Estimated by a model fitted to DFT

Crystal, Symmetry, System, Theory, Remark, Result
4H-carborundum, -, "As diffusing interstitially, singly negative", ML-predicted hybrid DFT (HSE06), -, migration barrier 1.95 eV
diamond cubic Si, Fd-3m, interstitial Si next to interstitial Si, ML-predicted hybrid DFT (HSE06), -, "E_bind (Fermi energy at mid-gap, > 0 is attractive) 3.29 eV"
polar orthorhombic hafnium dioxide, -, "diffusion of the Be_Hf-V_Hf complex, net charge -6", estimated DFT (r2SCAN), -, migration barrier 1.93 eV
α-gallium(III) nitride, -, Te incorporated on the N sublattice paired with a Na interstitial defect, ML-estimated hybrid DFT (HSE06), -, "E_bind (Fermi energy at mid-gap, > 0 is attractive) -0.2 eV"
monoclinic ZrO2, P21/c, Sr on Zr's site next to W on Zr's site, estimated hybrid DFT (HSE06), -, "E_bind (Fermi energy at the conduction band edge, > 0 is attractive) -0.23 eV"
Al2O3, C2/m, "Re migration by the vacancy mechanism, θ-phase, on Al's site, paired with a vacancy of Al, charge +1", ML-estimated DFT (r2SCAN), -, migration barrier 3.42 eV
h-boron nitride, -, N-on-B antisite defect paired with Zn incorporated on the B sublattice, ML-hybrid DFT (HSE06), shallow levels aren't counted, (0/−1) CTL above the VBM 3.26 eV
alpha-quartz silicon dioxide, P3_221, Ge incorporated on the Si sublattice paired with a vanadium interstitial defect, ML-estimated hybrid DFT (HSE06), -, "E_bind ((Ge_Si-vanadium_i)^0 formed from Ge_Si^0 + vanadium_i^0, > 0 is attractive) 1.18 eV"
wurtzite zinc(II) oxide, -, C incorporated on the Zn sublattice paired with a Be interstitial defect, estimated hybrid DFT (HSE06), -, "E_bind (Fermi energy at the valence band edge, > 0 is attractive) -0.63 eV"
monoclinic gallia, -, Cu incorporated on the Ga sublattice paired with a Ga-on-O antisite defect, estimated hybrid DFT (HSE06), shallow levels aren't counted, (+2/+1) CTL above the VBM 2.5 eV
wurtzite aluminium nitride, P6_3mc, P incorporated on the N sublattice paired with a Cr interstitial defect, ML-hybrid DFT (HSE06), shallow levels aren't counted, (0/−1) CTL above the VBM 5.37 eV